Estimates, from a fitted model

Table. ML-estimated Debye temperature [kelvin].
Y3As2: 290
Na2Pd3O4: 339
Ba6TmB9Se2O19: 354
SrSbPt: 210
CeAs2 [Cmcm]: 274
SrNi2Sb2: 233
Y3AlSi2: 403
LuSnIr2 [Fm-3m]: 255
Cu3Sb0.9Bi0.1Se4 [I-42m]: 229
Zn6Ni16As7: 295
SrFe3.9W0.1Sb12: 288
Zr3Mn6B8O24: 589
Ni5Bi3: 211
Cd2Ge: 231
SrBi2: 148
RhBr3: 164
Nb2Be16.66Si0.34: 926
ErAl5.3Fe6.7: 471
Li2EuAs4Rh4: 267
SrPPt: 259
AlCr2Pd: 373
Pd4.9Ge0.1AgP: 259
NdMnCo3Si: 360
Pt2AuBr: 147
CaRu2As2: 309
KAlSe2: 191
La2Pt2O7: 385
Tm2Sc3Fe5B40: 926
Te2Pt0.78Au0.22: 198
Co1.1Au3.9S8: 210
ZrSb: 300
Ce0.23Ho0.77: 156